SiGe₃/a-Sc₀.₉Ti₀.₁O₁.₅₅ interface / ML-r²SCAN with hybrid band edges (remark: a learned potential made the glass; this method failed a lab check) / CBO (Sc₀.₉Ti₀.₁O₁.₅₅ relative to SiGe₃) 2.05 eV
GaN/a-Os₀.₆Zr₀.₄O₂ interface / ML-r²SCAN with hybrid band edges (remark: a learned potential made the glass; this method failed a lab check) / CBO (Os₀.₆Zr₀.₄O₂ relative to GaN) 0.89 eV
GaAs/a-BO₁.₀₉N₀.₂₇ interface / ML-r²SCAN with hybrid band edges (remark: a learned potential made the glass; this method failed a lab check) / CBO (B₁O₁.₀₉N₀.₂₇ relative to GaAs) 4.02 eV
4H-SiC/a-Y₀.₆Lu₀.₄O₁.₅ interface / ML-r²SCAN with hybrid band edges (remark: a learned potential made the glass; this method failed a lab check) / CBO (Y₀.₆Lu₀.₄O₁.₅ relative to 4H-SiC) -0.11 eV